orthorhombic Ni1 O9 Pb1 V3 (space group #34), (010)-oriented surface / ML-r²SCAN / ionization potential: 5.39 eV
tetragonal Au2 F8 Mg1 (space group #82), (110)-oriented surface / ML-r²SCAN / ionization potential: 9.20 eV
triclinic Ca3 F2 Nb2 O12 V2 (space group #2), (001)-oriented surface / ML-r²SCAN / ionization potential: 7.56 eV
hexagonal O6 Sb2 Sr3 (space group #193), (10-14)-oriented surface / ML-r²SCAN / ionization potential: 4.32 eV
orthorhombic Bi1 La1 N4 Nb2 O2 (space group #26), (120)-oriented surface / ML-r²SCAN / ionization potential: 5.06 eV
Mg3Zn3CrCd8TeS14 (space group C2/c), (010) surface / ML-r²SCAN / ionization potential: 4.58 eV
orthorhombic Bi2 O1 Se2 (space group #36), (110)-oriented surface / ML-r²SCAN / ionization potential: 5.28 eV
BaTiO3 (space group I4/mcm), (010) surface / ML-r2SCAN+rVV10 / ionization potential: 5.62 eV
BaGa2Te4 (space group P4/nbm), (100) surface / ML-r2SCAN+rVV10 / ionization potential: 5.57 eV
hexagonal Cu1 S7 Sc3 Sn1 (space group #173), (10-10)-oriented surface / ML-r²SCAN / ionization potential: 5.93 eV
orthorhombic O5 Rb1 Sc3 (space group #62), (301)-oriented surface / ML-r²SCAN / ionization potential: 4.90 eV
orthorhombic F2 I1 O2 Rb1 (space group #29), (210)-oriented surface / ML-r2SCAN+rVV10 / ionization potential: 7.30 eV